At the ML-r2SCAN+U level, Fe3(BSe3)2 (R3m) (remark: without LO-TO splitting) shows a highest Γ-point phonon frequency of 766 cm^-1. According to ML-r²SCAN, Ca8Yb3Ga9Pt2 (P2/m) has a ΔHf of -0.64 eV/atom. At the ML-r²SCAN level, GaIrRh2 (P4/mmm, no. 123) shows a shear modulus of elasticity of 116 GPa. According to ML-r²SCAN, AlBeAu (F-43m, no. 216) has a shear modulus of elasticity of 27.5 GPa. At the ML-r2SCAN+rVV10 level, bilayer GaOBr (remark: this method failed a lab check) shows an interlayer separation energy of 0.215 J m-2. According to ML-RPBE, Pt4Rh4Zn(301) surface (I4/mmm, no. 139) has an adsorption energy of atomic carbon at the GGA-RPBE level of 1.52 eV. At the ML-r²SCAN level, NbPdCaO6 (P312, no. 149) shows a shear modulus of elasticity of 40.7 GPa. According to ML-r2SCAN with hybrid band edges, the interface between a-Sr0.8Ge0.2O1.2 and GaN (remark: a learned potential made the glass; this method failed a lab check) has a conduction band offset of Sr0.8Ge0.2O1.2 with respect to GaN of 1.32 eV. According to ML-r2SCAN with HSE06 band edges, In vacancy in ZnIn2SiP4 (I-42m) (remark: further charges may be stable) has a (0/+) defect level above the top of the valence band of 0.94 eV. According to ML-r²SCAN, the (110) surface of LaNi2 (I41/amd) has a WF of 2.98 eV. According to ML-RPBE, GaTiCu2(110) surface (Fm-3m, no. 225) has an adsorption energy of atomic hydrogen at the GGA-RPBE level of -0.56 eV. At the ML-r2SCAN+rVV10 level, a bilayer of ThCrSe5 (remark: this method failed a lab check) shows an interlayer separation energy of 0.357 J m-2. At the ML-r²SCAN level, Pd3K2O7 (Pm-3m, no. 221) (remark: without LO-TO splitting) shows a highest Γ-point phonon frequency of 620 cm^-1. According to an ML model of a dielectric-dependent hybrid with spin–orbit coupling, a BaSnO3/Ba0.5Sr0.5Hf0.75Ti0.25O3 heterostructure, strained to KTaO3 (001) (remark: this method failed a lab check) has a valence band offset of BaSnO3 with respect to Ba0.5Sr0.5Hf0.75Ti0.25O3 of -0.35 eV. At the ML-r2SCAN+U level, Mo6Pu2CeO18 (P-4, no. 81) shows a hole mass of 7.1 m0. At the ML-HSE06 level, amorphous Sb oxynitride with 36% N (remark: a learned potential made the glass) shows a predicted energy gap including band tails of 2.49 eV. According to ML-r2SCAN+rVV10 with HSE06 band edges, a germanium substitutional on indium in InCd2AgS4 (I-42m, no. 121) (remark: further charges may be stable) has a (0/+) defect level above the top of the valence band of 1.73 eV. At the ML-DD-RSH-CAM level, interstitial Mg in ZnF2 (P42/mnm) (remark: further charges may be stable) shows a (0/+) defect level above the top of the valence band of 8.42 eV. According to ML-r2SCAN+rVV10, a CoSi2 (110) contact to 1L-GaTe has an energy per unit area to separate the interface into unrelaxed slabs of 0.65 J m-2. According to ML-r2SCAN+rVV10, rhombohedral RbSmSe2 (0001) with a hexagonal CuS (0001) overlayer (remark: this method failed a lab check) has a work of interfacial separation of 0.36 J m-2. At the ML-r2SCAN+rVV10 level, C41H35FeNP2 (P1, no. 1) shows a hole mass of 28.2 m0. At the ML-r²SCAN level, Ga4Ni9Mn3 (P4/mmm, no. 123) shows an intraband plasma frequency of 4.60 eV. At the ML-r2SCAN+rVV10 level, Tl2NaBr3 (Immm, no. 71) shows a shear modulus of elasticity of 8.7 GPa. According to ML-HSE06, IrLu3O7 (P2_1/m, no. 11) has an electronic contribution to the dielectric constant of 5.22. At the ML-r²SCAN level, C6H5N3O4 (P-1) shows an average linear thermal expansion coefficient at 300 K of 22.1 10⁻⁶/K. According to an ML model of a learned potential, amorphous 37Al2O3·34.2SiO2·28.8SrO has a density of 3.08 g/cc. According to ML-r2SCAN+U, Ni3Ga2O6(101) surface (C2/m, no. 12) has a VBM depth below vacuum of 5.62 eV. At the ML-r2SCAN with HSE06 band edges level, a niobium substitutional on thorium in thorium oxide selenide (P4/nmm, no. 129) (remark: further charges may be stable) shows an acceptor ionization energy (-/0) of 1.21 eV. According to an ML model of a dielectric-dependent hybrid with spin–orbit coupling, an Ag0.5K0.5SbO3/Pb0.5Ba0.5ZrO3 heterostructure, strained to PbHf0.75Ti0.25O3 (001) (remark: this method failed a lab check) has a valence band offset of K0.5Ag0.5SbO3 with respect to Ba0.5Pb0.5ZrO3 of -0.30 eV. According to ML-r2SCAN+rVV10, a-Te0.9La0.07Zr0.03O1.087N0.585 (remark: a learned potential made the glass) has a density of 5.39 g/cc. At the ML-r2SCAN with HSE06 band edges level, the CuAl/InGaAs2 (110) contact (remark: this method failed a lab check) shows a Schottky barrier height for electrons of -0.11 eV. At the ML-HSE06 level, a-Ti0.6Si0.4O1.714N0.19 (remark: a learned potential made the glass) shows a predicted energy gap including band tails of 3.46 eV.